Output of a DFT surrogate for known or invented materials.

an ML model of the study of a defect (r²SCAN+rVV10, against HSE06's band edges) run on In4 Li4 Mg3 S20 Zn9 (P1, no. 1), P at the S position (P_S) (remark: further charges may be stable) finished: defect formation energy for a midgap Fermi level, minimized over the allowed atomic chemical potentials = 1.32 eV